| formula | functional | remark | valence offset (film less substrate) [eV] |
|---|---|---|---|
| tetragonal CaZnF4(112) on a trigonal Ag2BaS2(0001) substrate | ML-r2SCAN+rVV10 with HSE06 band edges | - | -4.27 |
| F-43m BeSe(110) on R-3m B(01-12) | ML-r2SCAN+rVV10 with HSE06 band edges | - | -1.46 |
| P-3m1 MgAl2C2(10-11) on Cmce BaSiN2(010) | ML-r2SCAN+rVV10 with HSE06 band edges | - | 1.03 |
| R-3c CaCO3(21-34) on Fm-3m BaO(100) | ML-r2SCAN+rVV10 with HSE06 band edges | - | -2.56 |
| orthorhombic Sr2GeSe4(100) on a hexagonal MoTe2(0001) substrate | ML-r2SCAN+rVV10 with HSE06 band edges | - | -0.21 |
| hexagonal K3Bi(10-10) on a cubic ZnTe(111)B substrate | ML-r2SCAN+rVV10 with HSE06 band edges | - | 0.91 |
| cubic Li3NbO4(100) on a rhombohedral GeTe(11-20) substrate | ML-r2SCAN+rVV10 with HSE06 band edges | - | -3.23 |
| monoclinic HfS3(001) on an orthorhombic Sb2S3(100) substrate | ML-r2SCAN+rVV10 with HSE06 band edges | - | -0.96 |
| F-43m CdS(100) on Pnma YAlO3(001) | ML-r2SCAN+rVV10 with HSE06 band edges | - | 1.63 |
| P63mc InN(0001)A on P-3m1 MgAl2C2(0001), fit 2 | ML-r2SCAN+rVV10 with HSE06 band edges | - | -0.72 |
| orthorhombic Si2CN4(100) on a cubic RuGe(100) substrate | ML-r2SCAN+rVV10 with HSE06 band edges | - | -1.88 |
| cubic BN(110) on a rhombohedral Ga2O3(0001) substrate | ML-r2SCAN+rVV10 with HSE06 band edges | - | 0.92 |
| cubic GaP(110) on a tetragonal PdS(100) substrate | ML-r2SCAN+rVV10 with HSE06 band edges | - | 0.22 |
| P-31m BaSb2O6(10-12) on Fd-3m C(100) | ML-r2SCAN+rVV10 with HSE06 band edges | - | -2.58 |
| monoclinic V2O5(001) on a tetragonal MgF2(110) substrate | ML-r2SCAN+rVV10 with HSE06 band edges | - | 0.83 |
| SnSe(100) (Pnma) on a cubic AlAs(111)A substrate | ML-r2SCAN+rVV10 with HSE06 band edges | - | 0.06 |
| cubic ZnGa2O4(100) on an orthorhombic YScO3(001) substrate | ML-r2SCAN+rVV10 with HSE06 band edges | - | -0.81 |
| tetragonal CoF2(100) on a cubic TlCl(110) substrate | ML-r2SCAN+rVV10 with HSE06 band edges | - | -0.99 |
| cubic NaH(100) on a cubic Li2O(111) substrate | ML-r2SCAN+rVV10 with HSE06 band edges | - | 0.25 |
| orthorhombic ScAlN2(110) [wurtzite (10-10)] on an orthorhombic SrCaSi(100) substrate, lattice match 2 | ML-r2SCAN+rVV10 with HSE06 band edges | - | -2.32 |
| tetragonal CdSnP2(110) on a trigonal SiO2(01-11) substrate | ML-r2SCAN+rVV10 with HSE06 band edges | - | 3.39 |
| cubic YN(100) on an orthorhombic PbZrO3(100) substrate | ML-r2SCAN+rVV10 with HSE06 band edges | - | 1.05 |
| trigonal Si3N4(10-10) on a rhombohedral Bi2Te2Se(0001) substrate | ML-r2SCAN+rVV10 with HSE06 band edges | - | -1.07 |
| trigonal GeO2(10-10) on a cubic BaSnO3(100) substrate, lattice match 3 | ML-r2SCAN+rVV10 with HSE06 band edges | - | -1.15 |
| rhombohedral RbLuSe2(10-14) on an orthorhombic BaSiN2(010) substrate | ML-r2SCAN+rVV10 with HSE06 band edges | - | -1.46 |
| cubic ZrO2(111) on a rhombohedral KErTe2(10-14) substrate | ML-r2SCAN+rVV10 with HSE06 band edges | 4f levels left out | -3.46 |
| P-4m2 InGaSb2(100) [zincblende (110)] on F-43m CdS(100) | ML-r2SCAN+rVV10 with HSE06 band edges | - | 1.78 |
| tetragonal KrF2(112) on an orthorhombic AlGaN2(100) [wurtzite (11-20)] substrate | ML-r2SCAN+rVV10 with HSE06 band edges | - | -1.15 |
| hexagonal BN(0001) on a cubic PbSe(110) substrate, lattice match 3 | ML-r2SCAN+rVV10 with HSE06 band edges | - | -2.10 |
| Fm-3m SrO(100) on Cmcm InPO4(011), fit 2 | ML-r2SCAN+rVV10 with HSE06 band edges | - | 1.94 |
| orthorhombic Ca3GeO(001) on a cubic GaAs(110) substrate | ML-r2SCAN+rVV10 with HSE06 band edges | - | 0.88 |
| cubic LiF(100) on a tetragonal PrOBr(001) substrate | ML-r2SCAN+rVV10 with HSE06 band edges | 4f levels left out | -1.73 |